Formula	Space group	Method	DOS(E$_{F}$) [per eV per atom]
SrPt$_{4}$Sn$_{12}$	#204	ML-r²SCAN	0.459
NbV$_{5}$Ga$_{2}$	#55	ML-r²SCAN	0.76
Gd$_{2}$Zr$_{2}$TlCr$_{3}$Re	#79	ML-r²SCAN	0.63
Hf$_{2}$IrAu$_{6}$	#12	ML-r²SCAN	0.319
La$_{8}$Ti$_{3}$CuS$_{7}$	#5	ML-r²SCAN	0.522
KBaIn$_{2}$Nb$_{4}$O$_{12}$	#166	ML-r²SCAN	0.173
LiTi$_{2}$Ni$_{5}$	#123	ML-r²SCAN	0.572
CuScTiS$_{4}$	#191	ML-r²SCAN	0.0420
Ni$_{2}$Si$_{3}$	#194	ML-r²SCAN	0.268
Mg3In6FeB20	P-3	ML-r²SCAN	0.174
LaRhCu$_{3}$	#63	ML-r²SCAN	0.425
Y27HfAl3In2Ni6	I4/mmm	ML-r²SCAN	0.88